Estimated by a model fitted to DFT

compound; functional; remark; work of separation [J/m²]
Fm-3m Cu(111) on P63/mmc Nb4AlC3(0001); surrogate r2SCAN+rVV10; -; 4.07
P63/mmc CuScO2(11-20) on F-43m GaAs(100); surrogate r2SCAN+rVV10; -; 1.08
Fm-3m Co2MnGe(110) on Pm-3m ScPd3(111); surrogate r2SCAN+rVV10; -; 3.56
SmRh(110)/MnAl(001) interface; surrogate r2SCAN+rVV10; -; 3.03
RuAl(111)/hexagonal CdSe(10-10) interface; surrogate r2SCAN+rVV10; this method failed a lab check: work of separation; 2.4
NiSi(001)/MgSe(100) interface; surrogate r2SCAN+rVV10; this method failed a lab check: work of separation; 0.71
SrAg5(0001)/hexagonal C(0001) interface; surrogate r2SCAN+rVV10; -; 0.47
YI3(0001)/PbSe(111) interface; surrogate r2SCAN+rVV10; -; 0.19
Ti2C(100)/KMnF3(100) interface; surrogate r2SCAN+rVV10; this method failed a lab check: work of separation; 2.66
R32 Ni3S2(10-11) on P21/c La2Si2O7(001); surrogate r2SCAN+rVV10; this method failed a lab check: work of separation; 0.74
IrO2(110)/LiPb(11-20) interface; surrogate r2SCAN+rVV10; -; 2.26
CoSi(100)/ZrTe(10-10) interface; surrogate r2SCAN+rVV10; -; 1.07
Pt(100)/ZnAl2Se4(100) interface; surrogate r2SCAN+rVV10; this method failed a lab check: work of separation; 2.08
LiPd(10-11)/monoclinic MoO2(010) interface; surrogate r2SCAN+rVV10; -; 1.79
AlB2(10-12)/Y2BiO2(001) interface; surrogate r2SCAN+rVV10; -; 2.61
Be(10-11)/Pd7Se4(110) interface; surrogate r2SCAN+rVV10; -; 3.01
NbAs2(10-1)/Pd(100) interface; surrogate r2SCAN+rVV10; -; 3.12
CuZn(110) on WO2(100) (tugarinovite structure); surrogate r2SCAN+rVV10; this method has passed no lab check, and failed one on pairs that react; 1.39
PdAs2(110)/Rb2TeCl6(110) interface; surrogate r2SCAN+rVV10; this method failed a lab check: work of separation; 0.3
SrPd2(111)/Ta5Si3(101) interface; surrogate r2SCAN+rVV10; -; 2.8
ZrMo2(100)/ZrRu(100) interface; surrogate r2SCAN+rVV10; -; 4.94
Fm-3m HfN(100) on P-4m2 InGaSb2(001) [zincblende (100)]; surrogate r2SCAN+rVV10; this method failed a lab check: work of separation; 1.53
Pt2Ge(10-10)/SiO2(110) [I-42d] interface; surrogate r2SCAN+rVV10; this method failed a lab check: work of separation; 1.51
Pnma Ir2Si(001) on Cmc21 MoP2(010); surrogate r2SCAN+rVV10; -; 2.56
Sr4As2O(001)/Sm2O2S(0001) interface; surrogate r2SCAN+rVV10; -; 0.6
YN(100)/Ca2GeO4(100) interface; surrogate r2SCAN+rVV10; -; 1.04
TaSb2(10-1)/TaO2(100) interface; surrogate r2SCAN+rVV10; -; 0.83
spinel-type MgGa2O4(001)–Ce(001) interface; surrogate r2SCAN+rVV10; this method failed a lab check: a work of adhesion's change between two substrates; 1.56
AgTcO4(001)/rhombohedral Ga2O3(01-12) interface; surrogate r2SCAN+rVV10; -; 1.32
Al3Sc(111) on CaMoO4(001) (scheelite structure); surrogate r2SCAN+rVV10; this method failed a lab check: a work of adhesion's change between two substrates; 0.95
TiO2(110) (rutile type)–CuZn(110) interface; surrogate r2SCAN+rVV10; this method failed a lab check: a work of adhesion's change between two substrates; 1.12
Pm-3m ScRh3(110) on I4/m Hf5Te4(100); surrogate r2SCAN+rVV10; -; 2.14